Q: What does ML-r2SCAN give for Y2PtZn16 [R3m]?
A: The wavelength of the reflectance dip is 532 nm.

Task: estimate the ML-r2SCAN result for magnesium iridium aluminum germanide (Mg2Ir4AlGe3) [#115].
Answer: wavelength of the reflectance dip 533 nm

Task: estimate the ML-r2SCAN result for CaVNiIr3Ru2 [#123].
Answer: wavelength of the reflectance dip 558 nm

Q: What does ML-r2SCAN give for ZrGa2 [Imma]?
A: The wavelength of the reflectance dip is 509 nm.

Q: What does ML-r2SCAN give for Sc3Ge3Ru6C2N [#11]?
A: The wavelength of the reflectance dip is 541 nm.

Q: What does ML-r2SCAN give for vanadium gallium hydride (V4GaH4) [#139]?
A: The wavelength of the reflectance dip is 541 nm.

Task: estimate the ML-r2SCAN result for Y2NiAg3 [C2/m].
Answer: wavelength of the reflectance dip 527 nm

Q: What does ML-r2SCAN give for HfZn9In10Ni4Rh6 [#38]?
A: The wavelength of the reflectance dip is 453 nm.